Approximate values from a learned model for materials that may not exist (not simulated directly).

formula  space group  case  method  remark  result
InAsO4 (indium arsenate)  Cmcm  (112)-oriented surface  ML-r²SCAN  -  ionization energy 7.98 eV
Rh5Fe4Al  R-3m  (10-14) surface  ML-r²SCAN+rVV10  -  work function 4.40 eV
La2O2Se  I4/mmm  -  ML-HSEsol  -  predicted band gap 3.52 eV
rubidium mercury chloride (RbHgCl3)  Pnma  -  ML-r²SCAN  -  electronic permittivity by r2SCAN 3.19
Nb-Ga compound Nb2Ga  I4/mcm  -  ML-r²SCAN+rVV10, quasi-harmonic to first order  -  mean linear thermal expansion at 300 K by r2SCAN 7.0 10⁻⁶/K
amorphous SiO2/HfO2 stack with an oxide layer whose cations are 50% neodymium and 50% tungsten  -  -  ML-r²SCAN  a learned potential made the glass; this method failed a lab check; the HfO2 is largely crystalline  threshold shift -0.352 V
Al-V-Ni-Mo compound Al10VNi4Mo  Cmmm  -  ML-r²SCAN  -  predicted band gap 0.00 eV
scandium phosphide (ScP8)  I4/mmm  -  ML-r²SCAN+rVV10  -  predicted band gap 0.00 eV